Formula  Space group  Case  Method  ΔEf [eV]
LiCo  Pm-3m  neutral Co vacancy, Co-rich  ML-r2SCAN  0.36